Rough figures, taken from calculations and perturbed at random.

The approximate PBE0 value of the (0/-) CTL above the VBM for a Mg dopant on a Ge site in hexagonal germania (remark: the host may rearrange around Mg_Ge(0)) is 3.19 eV.
For the complex formed by an In dopant on a Ga site and an As-site vacancy in gallium(III) arsenide, the (-/2-) CTL above the VBM expected from approximate HSE is 1.64 eV.
Checked the approximate r²SCAN (4-/5-) CTL above the VBM for the complex formed by a Ti dopant on a Hf site and a Hf-site vacancy in hafnon (hafnium orthosilicate) (remark: Ti_Hf–v_Hf(-4) may not be converged; Ti_Hf–v_Hf(-5) may not be converged) and got about 4.9 eV.
For the complex formed by a La dopant on a Hf site and a Si dopant on a Hf site in orthorhombic hafnia (Pca21, #29) (remark: the host may rearrange around La_Hf–Si_Hf(+1); the host may rearrange around La_Hf–Si_Hf(+2)), approximate HSE gives the (2+/+) CTL above the VBM as about 0.68 eV.
Entry for the complex formed by a N dopant on an O site and a Nb dopant on a Hf site in monoclinic hafnia (remark: the host may rearrange around N_O–Nb_Hf(+4)): approximate HSE (4+/3+) CTL above the VBM = about 1.2 eV.
The approximate HSE (2+/+) CTL above the VBM for the complex formed by a Nb dopant on a Hf site and a Si dopant on a Hf site in monoclinic hafnia is 0.1 eV.
Entry for an O interstitial in α-aluminum oxide (R-3c, #167) (remark: the host may rearrange around O_i(+2)): approximate r²SCAN (2+/+) CTL above the VBM = -0.57 eV.
The predicted (3+/+) CTL above the VBM for the complex formed by an In dopant on a Ga site and a Ga interstitial in gallium(III) nitride, using approximate r²SCAN, is about 1.0 eV.
For the complex formed by a F dopant on an O site and H in an interstitial position in cubic scandia, we find the approximate r²SCAN (2+/0) CTL above the VBM to be about 3.00 eV.
Here the (3-/4-) CTL above the VBM for the C–vacancy pair in germanium (remark: at or just beyond a band edge in HSE06) is given by approximate HSE as about 0.75 eV.
The approximate r²SCAN result for the (+/0) CTL above the VBM of a vacancy of Ge next to a vacancy of Si in zinc-blende SiGe (F-43m, an ordered alloy) (remark: v_Ge–v_Si(0) can rearrange into a lower defect; v_Ge–v_Si can rearrange into a lower defect) is about 0.2 eV.
According to approximate PBE0, the (0/2-) CTL above the VBM for the complex formed by H in an interstitial position and H in an interstitial position in tetragonal hafnium orthosilicate (I41/amd, #141) equals about 5.80 eV.
Using approximate HSE, we find that the (3+/+) CTL above the VBM for N vacancy in beta-Si3N4 (P63/m) is about 0.65 eV.
Note that the approximate r²SCAN (-/2-) CTL above the VBM for Hf on Al's site next to Si on Al's site in θ-Al2O3 (C2/m) is 5.4 eV.
Using approximate HSE, we find that the (0/-) CTL above the VBM for the complex formed by a Sn dopant on a Hf site and an Y dopant on a Hf site in monoclinic hafnia is 0.50 eV.
In the case of the complex formed by a Ca dopant on a Hf site and an O-site vacancy in monoclinic hafnia, the (-/2-) CTL above the VBM from approximate r²SCAN is 4.29 eV.
